Values estimated by a neural network for possibly hypothetical materials (not first-principles results):

crystal	symmetry	functional	αV/3 at 300 K (r2SCAN) [10⁻⁶/K]
Mg2Ta2Se2O5	Amm2, No. 38	ML-r2SCAN, quasi-harmonic to first order	6.8
TaNb2Cu2Ni6Sn	Pmm2, No. 25	ML-r2SCAN, quasi-harmonic to first order	10.2